Every entry in this file is a machine-learned estimate of what the listed functional would return, not a calculated or measured result. Some random noise has been added.

The entry for interstitial Ni at the plane of contact between Mg (hcp) and Si(110) (remark: an idealized interface) records the ML-predicted r2SCAN interfacial segregation energy (energy at the preferred interface site, taking the semiconductor interior as zero) as about -0.84 eV.
The ML-predicted r2SCAN data give the segregation energy (negative when the best interface site is more stable than a site inside the semiconductor) for Cr3Ga on Si(111) with a single vanadium interstitial at the interface (remark: an idealized interface) as -2.3 eV.
The short answer is that the ML-predicted r2SCAN segregation energy (dopant energy at the best interface site minus that inside the semiconductor) for one Mo atom in an interstitial position at the buried interface of Nb3In (relaxed from COD 1538629)-covered Si(111) (remark: an idealized interface) is -2.65 eV.
If ML-predicted r2SCAN is used for Mo at an interstitial site at the interface of Si(110) with an overlayer of Ta3Sn (remark: an idealized interface), the resulting segregation energy (negative when the best interface site is more stable than a site inside the semiconductor) is about -3.0 eV.
